Properties predicted by machine learning for materials that may not exist (not simulated directly):

Formula	Space group	Theory	Largest thin-film piezoelectric coefficient e$_{31}$,f [C/m2]
MgCdSi2P4	I-4	ML-r2SCAN	0.178
Al$_3$AgSe$_5$	P1, #1	ML-r2SCAN	0.210
Ag2CdGeTe2O2	C2	ML-r2SCAN+rVV10 and r2SCAN	0.46
SnAu$_2$BaOS$_3$	P1, #1	ML-r2SCAN+rVV10 and r2SCAN	0.305
AlSrSi$_5$O$_2$N$_7$	P1, #1	ML-r2SCAN	1.98
AgBi5Se4O4	F-43m	ML-r2SCAN+rVV10 and r2SCAN	0.62
Al$_2$Ga$_3$As$_3$S$_3$	Pmm2, #25	ML-r2SCAN	0.242
Li2Al2GeS6	Fdd2	ML-r2SCAN	0.326
Nb2Ir2GaSb	I-42d	ML-r2SCAN	0.59
CdInSbS	R3m	ML-r2SCAN+rVV10 and r2SCAN	0.118
InAgSeS	I2$_1$2$_1$2$_1$, #24	ML-r2SCAN	0.42
MoNb$_{12}$O$_{33}$	C2, #5	ML-r2SCAN	0.55